Machine-learning estimates, not calculations

Calculations on the Li_Al-K_i complex in rhombohedral LaAlO3 with ML-HSE06 yield a binding energy associated with Li_Al(0) + K_i(+1) → Li_Al–K_i(+1) of 0.58 eV. With ML-HSE06, we obtain for a complex of arsenic substituting for silicon and a Li_Si substitution in SiGe, ordered as zinc blende (the real alloy is random) a pair binding energy for a Fermi level at the conduction band's bottom of 0.88 eV. With surrogate HSE06, we obtain for the 1NN complex of the Zn_Mo substitutional defect with P substituting for S in 2H-MoS2 (P63/mmc) (remark: shallow levels aren't counted) a transition level below conduction band (0/-1) of 1.24 eV. With ML-estimated HSE06, we obtain for the 1NN complex of Hf on the In sublattice with the In vacancy in zinc-blende InP (F-43m) a binding energy for E_F pinned at the conduction band's bottom of 1.01 eV. Calculations on a nearest-neighbor pair of a vacancy on the O site and substitutional K on the Hf sublattice in HfZrO4 (Pc) (an ordered alloy) with ML-predicted HSE06 yield a binding energy at E_F = mid-gap of 2.61 eV. Calculations on a complex of interstitial F and an extra, interstitial N atom in monoclinic HfO2 with estimated HSE06 (remark: shallow levels aren't counted) yield a +2/+1 level relative to the VBM of 1.44 eV. With ML-predicted HSE06, we obtain for a complex of arsenic substituting for tin and a Sb_Sn substitution in tetragonal rutile SnO2 an energy gain upon As_Sn(-1) + Sb_Sn(+1) → As_Sn–Sb_Sn(0) of 0.53 eV. Calculations on the Cl_C-S_C pair in 4H-SiC with surrogate HSE06 yield a neutral-state association energy of 0.72 eV. With estimated r2SCAN, we obtain for substitutional Zn on the C sublattice diffusing with a C vacancy carrying total charge -2 in diamond a hopping barrier for long-range diffusion of 8.35 eV. With ML-HSE06, we obtain for Pt interstitial [0] in CaF2 (fluorite-type) a long-range migration barrier of 1.06 eV. With ML-HSE06, we obtain for Al on the Ti sublattice and Hf at a site normally held by Ti on neighbouring sites in anatase TiO2 a binding energy, neutral complex from neutral partners of 0.03 eV. With ML-predicted HSE06 hybrid DFT, we obtain for interstitial F next to interstitial vanadium (V, which isn't a vacancy) in α-SnO (P4/nmm) a binding energy (positive if they attract) (F_i(-1) + vanadium_i(+3) → F_i–vanadium_i(+2)) of 1.01 eV. Calculations on a complex of vanadium at an interstitial site and a substitutional Te impurity in Ge with ML-estimated DFT-HSE06 (remark: shallow levels aren't counted) yield an E_CBM - E(2+/3+) of 0.66 eV. With surrogate HSE06, we obtain for Nb replacing a Si atom beside Mg replacing a Si atom in HfSiO4 (I41/amd) a binding energy of the 0 complex of 0.62 eV. Calculations on a nearest-neighbor pair of titanium replacing an indium atom and substitutional magnesium on the indium sublattice in InGaZnO4 (P2/m) (an ordered alloy) with ML-estimated HSE06 yield an association energy for Mg_In(0) + Ti_In(+1) → Mg_In–Ti_In(+1) of 0.1 eV. Calculations on titanium substituting for gallium next to an oxygen atom at an interstitial site in zinc-blende GaAs with ML-HSE06 (remark: shallow levels aren't counted) yield a +1/0 level relative to the VBM of 0.75 eV. Calculations on the Be_Al-Lu_Al complex in zinc-blende AlAs (F-43m) with surrogate HSE06 yield a binding energy (positive if they attract) (between neutral defects) of 0.12 eV. With ML-predicted HSE06, we obtain for the F_O-Na_Ge complex in α-quartz GeO2 (remark: shallow levels aren't counted) a transition level for -1/-2 relative to the VBM of 2.59 eV. With ML-predicted HSE06, we obtain for C on Se's site next to Mg on W's site in bulk 2H-WSe2 (remark: shallow levels aren't counted) a transition level above valence band (-2/-3) of 1.29 eV. With surrogate HSE06, we obtain for substitutional C on the La site adjacent to substitutional S on the O site in hexagonal La2O3 a reaction energy gain for C_La(+1) + S_O(+4) → C_La–S_O(+5) of 2.48 eV. With estimated HSE06, we obtain for a complex of O in place of one N atom and Si substituting for N in wurtzite AlN (P63mc) a pair binding energy (O_N(-1) + Si_N(-1) → O_N–Si_N(-2)) of 0.27 eV. Calculations on the nearest-neighbour pair of Se occupying one O site and the Li-on-In substitution in bixbyite In2O3 with ML-predicted HSE06 (remark: shallow levels aren't counted) yield a ε(0/-2) − E_V of 2.39 eV. With estimated HSE06, we obtain for a nearest-neighbor pair of a lithium interstitial and an extra, interstitial lithium atom in c-BN an association energy for Li_i(-1) + Li_i(+1) → Li_i–Li_i(0) of 2.48 eV. With ML-estimated HSE06, we obtain for migration of interstitial Cr in BeO (P63mc) (wurtzite, charge +3) a diffusion barrier of 2.1 eV. Calculations on the Cr interstitial carrying total charge +1 in ZnSe (F-43m) (zinc-blende) with surrogate r2SCAN yield a migration barrier of 0.5 eV. Calculations on the Cu_i-H_i complex in orthorhombic Si2N2O with estimated HSE06 (remark: shallow levels aren't counted) yield a E(0/-2) − E_VBM of 5.74 eV. Calculations on a carbon atom at an interstitial site beside potassium at a silicon site in β-Si3N4 with ML-predicted HSE06 yield a binding energy associated with K_Si(-3) + C_i(-2) → K_Si–C_i(-5) of -1.55 eV. Calculations on a nearest-neighbor pair of a Nb atom occupying a Zn site and Ga replacing a Zn atom in wurtzite ZnO with ML-estimated HSE06 (remark: shallow levels aren't counted) yield a thermodynamic +4/+3 level above the valence band of 1.14 eV. With ML-r2SCAN, we obtain for the +2 state of the Sn interstitial in rhombohedral YOF a migration barrier of 1.84 eV. Calculations on As migration by the vacancy mechanism in NiSi (Pnma) (orthorhombic, on Ni's site, paired with a vacancy of Ni) with ML-predicted r2SCAN yield a hopping barrier for long-range diffusion of 2.23 eV. With estimated HSE06, we obtain for Cl in place of one O atom next to a K_Cu substitution in cuprite Cu2O a binding energy of the pair in charge state -1 of 0.16 eV. With ML-HSE06, we obtain for the nearest-neighbour pair of Na occupying one Zr site and a single W atom replacing Zr in monoclinic ZrO2 (remark: shallow levels aren't counted) a ε(-2/-3) − E_V of 4.22 eV.